Rough figures, taken from calculations and perturbed at random

approximate DFT-HSE06 gives the (Sc$_\text{Si}$–Cl$_\text{C}$) defect complex in 4H-SiC (P6$_3$mc, no. 186) a pair binding energy (isolated defects minus complex) for Fermi level in the middle of the gap of 2.17 eV.